# A fitted model's guesses for possibly hypothetical materials (not simulated directly)

| Crystal | Space group | Case | Method | Remark | Result |
|---|---|---|---|---|---|
| As1 Te2 Zn3 | P1 | - | ML-r2SCAN+rVV10 | - | G-modulus 22.6 GPa |
| F18 Ga3 Hg1 K4 Mn1 | I41/amd | - | ML-DFT-HSE06 | - | predicted band-gap energy 3.56 eV |
| Pd2TaAl | Fm-3m | (211) surface | ML-DFT-r2SCAN | - | specific surface energy 1.90 J/m^2 |
| Ca2 Cl6 I6 Na6 Pb1 | P-1 | neutral point defect V_Cl, Cl-rich conditions | ML-r2SCANh | - | E_f 4.46 eV |
| As2 Ba2 F1 In1 | P42/mcm | - | ML-r2SCAN+rVV10 | - | mh* 0.66 m0 |
| K0.5Ag0.5Ta0.75Nb0.25O3/PbTiO3 interface on PbSnO3(001) | - | - | an ML model of a dielectric-dependent hybrid with spin–orbit coupling | this method failed a lab check | ΔEv (K0.5Ag0.5Ta0.75Nb0.25O3 relative to PbTiO3) -0.76 eV |
| Te2 Zn3 | R32 | Zn_Te + Te_Zn antisite pair, charge: 0 | ML-DFT-r2SCAN | - | defect formation energy E_form of a closely spaced antisite pair 2.84 eV |
| Fe5 Ga3 | I4/mcm | (111) facet | ML-DFT-r2SCAN | - | work function φ 4.43 eV |
| Ho6 S1 | P-31c | (10-11) facet | ML-DFT-r2SCAN | - | specific surface energy 1.07 J/m^2 |
| Al6 Cs1 K1 N4 O4 | P-421m | - | ML-r2SCAN+rVV10 | - | ΔHf -2.19 eV atom⁻¹ |
| NaTa0.5Sb0.5O3/Sr0.5Ca0.5HfO3 interface on BiInO3(001) | - | - | an ML model of a dielectric-dependent hybrid with spin–orbit coupling | this method failed a lab check | ΔEc (Sr0.5Ca0.5HfO3 relative to NaTa0.5Sb0.5O3) 1.79 eV |
| LiOH(001) contacted by TaMoN(001) | - | - | ML-r2SCAN+rVV10 with HSE06 band edges | this method failed a lab check | n-type SBH 1.01 eV |